Machine-learning estimates, not calculations

γ-Li3PO4(100)/wurtz-stannite Cu2HgSiS4(110) interface by ML-r2SCAN+rVV10 → W_sep 0.3 J/m^2
cubic VH2(110)/monoclinic HgCdO2(100) interface by ML-r2SCAN+rVV10 (remark: this method failed a lab check: work of separation) → W_sep 1.93 J/m^2
C40 NbGe2(10-10)/cubic MgAu(100) interface by ML-r2SCAN+rVV10 → W_sep 2.16 J/m^2
TaN(11-20) (P-6m2)/orthorhombic SrCaGe(100) interface by ML-r2SCAN+rVV10 (remark: this method failed a lab check: work of separation) → W_sep 1.8 J/m^2
fcc Au(100)/cubic ZnS(100) interface by ML-r2SCAN+rVV10 (remark: this method failed a lab check: work of separation) → W_sep 1.03 J/m^2
hexagonal Nb3S4(10-10)/rhombohedral NiS(02-21) interface by ML-r2SCAN+rVV10 → W_sep 1.84 J/m^2
tetragonal Zr2Si(101)/hexagonal Ru(10-10) interface by ML-r2SCAN+rVV10 → W_sep 5.16 J/m^2
tetragonal Mo5Si3(110)/L21 Co2FeAl(110) interface by ML-r2SCAN+rVV10 → W_sep 4.13 J/m^2
B2 TiTc(100)/cubic NaCl(100) interface by ML-r2SCAN+rVV10 (remark: this method failed a lab check: work of separation) → W_sep 0.46 J/m^2
Pbcn Rh2S3(001) on Fm-3m Rb2O(110) by ML-r2SCAN+rVV10 → W_sep 1.39 J/m^2
rhombohedral Y2C(0001)/hexagonal NbAu2(10-10) interface by ML-r2SCAN+rVV10 → W_sep 3.48 J/m^2
R-3m PdCoO2(0001) on I4/mcm Mo5Ge3(100) by ML-r2SCAN+rVV10 → W_sep 3.88 J/m^2
tetragonal BAsO4(100)/tetragonal GeO2(101) interface by ML-r2SCAN+rVV10 → W_sep 0.43 J/m^2
cubic NdB6(111)/C15 LuIr2(111) interface by ML-r2SCAN+rVV10 → W_sep 3.19 J/m^2
hexagonal Pt2Si3(10-10)/orthorhombic YGe3(010) interface by ML-r2SCAN+rVV10 → W_sep 2.56 J/m^2
Pm-3m YAg(111) on Pnma PtGe(011) by ML-r2SCAN+rVV10 → W_sep 2.97 J/m^2
CsCl-type NdZn(110)/hexagonal V2AlC(0001) interface by ML-r2SCAN+rVV10 → W_sep 3.3 J/m^2
tetragonal Ir3Si(001)/orthorhombic MgTi2O5(110) interface by ML-r2SCAN+rVV10 (remark: this method failed a lab check: work of separation) → W_sep 1.5 J/m^2
tetragonal CuAu(001)/tetragonal Ti4O5(001) interface by ML-r2SCAN+rVV10 → W_sep 1.85 J/m^2
P63/mcm Hf5Si3(10-10) on Im-3m K(100) by ML-r2SCAN+rVV10 → W_sep 0.91 J/m^2
bcc Nb(100)/C40 NbGe2(10-10) interface by ML-r2SCAN+rVV10 → W_sep 4.13 J/m^2
hexagonal NbN(10-10)/tetragonal SrHBr(001) interface by ML-r2SCAN+rVV10 (remark: this method failed a lab check: work of separation) → W_sep 0.36 J/m^2
tetragonal Si3Ge(112) [diamond structure (110)]/cubic ScPtSb(110) interface by ML-r2SCAN+rVV10 → W_sep 2.01 J/m^2
fcc Cu(111)/CsCl-type PrCd(100) interface by ML-r2SCAN+rVV10 → W_sep 2.5 J/m^2